Surrogate-model predictions for known or invented materials

[ML-DFT-r2SCAN] rhombohedral Ti₆C₅Sb in R3m (remark: without LO-TO splitting): maximum zone-center phonon frequency (no LO-TO splitting) = 700 cm⁻¹
[ML-DFT-PBEsol] tetragonal LiHfTe₂ in I4₁/amd: shear modulus = 32.2 GPa